InAlI$_{4}$ [Cmm2] / ML-DD-r2SCANH with spin-orbit coupling / predicted band gap 4.12 eV
CuGeBS (010) [Cc] / ML-DFT (r2SCAN) / IP 4.88 eV
IrZn/a-HfO$_{2}$ / ML-DFT (r2SCAN) (remark: a learned potential made the glass) / unrelaxed work of separation 1.48 J/m^2
HgBSbSe [R3m] / ML-r2SCAN and r2SCAN+rVV10 / ε(0) 18.2
film of HfW$_{2}$ on GaN (000$\bar{1}$) / ML-DFT (r2SCAN) / interfacial energy -0.71 J/m^2
BaY$_{2}$TiO$_{6}$ (001) [P2$_{1}$] / ML-DFT (r2SCAN) / IP 4.36 eV
amorphous S25Ge19Sn8Se48 / ML-r2SCAN+rVV10 (remark: a learned potential made the glass) / mass density ρ$_{m}$ 3.86 g/cm^3
Ti4Te5 [P63/mmc] / ML-hybrid DFT (HSE06) / predicted band gap 0.00 eV
In (101)/YF$_{3}$ (001) / ML-r2SCAN+rVV10 with HSE06 band edges / electron injection barrier 3.93 eV
RbPdAlF$_{6}$ [Imma] / ML-DFT (r2SCAN) / electron effective mass m* 8.0 m₀
Fm$\bar{3}$m TbAs (100)/Fm$\bar{3}$m Mg$_{2}$Si (111) Schottky contact / ML-r2SCAN+rVV10 with HSE06 band edges (remark: this method failed a lab check; 4f levels left out) / electron injection barrier 0.40 eV
Hf$_{6}$CoBi$_{2}$ [P$\bar{6}$2m], Bi_Co + Co_Bi antisite pair, charge: 0 / ML-DFT (r2SCAN) / close anti-site pair energy 2.10 eV
TiCuGe (103) [Pnma] / ML-DFT (r2SCAN) / workfunction 4.40 eV
Gd$_{2}$IrHg [P4mm] / ML-r2SCAN+rVV10 / G-modulus 30.7 GPa
Cs$_{3}$Ag$_{3}$Sb$_{2}$ [R$\bar{3}$m] / ML-hybrid DFT (HSE06) / optical permittivity ε$_{opt}$ 6.79
Pbam Ru$_{5}$Si$_{3}$ (110) on a P6$_{3}$/mmc MoSe$_{2}$ (0001) substrate / ML-r2SCAN+rVV10 (remark: this method failed a lab check) / interface separation energy 1.21 J/m^2